ordered Si0.5Ge0.5CS2O2 (001) (space group C2); ML-r2SCAN+rVV10; valence band maximum below the vacuum level: 6.52 eV
MoReSe4 (100) (space group Pmma); ML-r2SCAN+rVV10; valence band maximum below the vacuum level: 5.29 eV
KYP2O7 (10-17) (space group R-3m); ML-DFT (r2SCAN); valence band maximum below the vacuum level: 6.14 eV
LiTiGeSi2N5 (10-1) (space group P2_1); ML-DFT (r2SCAN); valence band maximum below the vacuum level: 4.40 eV
Dy2B4O9 (space group P-1), (01-1) surface; ML-DFT (r2SCAN) (remark: 4f levels left out); valence band maximum below the vacuum level: 6.85 eV
MgNiSi2O6 (110) (space group C2/c); ML-r2SCAN+U; valence band maximum below the vacuum level: 7.37 eV
Fr4Al2Te3Pb2S6 (001) (space group P-1); ML-DFT (r2SCAN); valence band maximum below the vacuum level: 4.42 eV
V2Mo2O11 (101) (space group P2_1/m); ML-r2SCAN+U; valence band maximum below the vacuum level: 8.61 eV